Rough figures, taken from calculations and perturbed at random

Task: estimate the approximate r²SCAN result for Cr migration by the interstitial mechanism in BN (space group P63/mmc) (hexagonal, charge 0) (remark: At the highest saddle the closed shell isn't the lowest electronic state; If the spin changes on the way, to 4 unpaired electrons, the barrier in r2SCAN could be as low as 0.35 eV; If the spin changes on the way, to 4 unpaired electrons, the barrier in HSE06 could be as low as 0.19 eV; If the spin changes on the way, to 2 unpaired electrons, the barrier in r2SCAN in the smaller cell could be as low as 1.31 eV).
Answer: migration barrier within the (0 0 1) plane 1.74 eV

Task: estimate the approximate HSE06 result for migration of the sulfur interstitial in monoclinic zirconium(IV) oxide (q = +2).
Answer: migration barrier within the (1 0 0) plane 2.44 eV